Values estimated by a neural network for materials that may not exist.

[ML-r2SCAN] SnPd2Ga2O8 (C2/m, monoclinic): shear modulus = 55 GPa
[ML-r2SCAN+rVV10] Mg4RbP3 (R-3m, rhombohedral): average lattice thermal conductivity κL at 300 K without isotope scattering (Boltzmann transport equation, r2SCAN) = 4 W m-1 K-1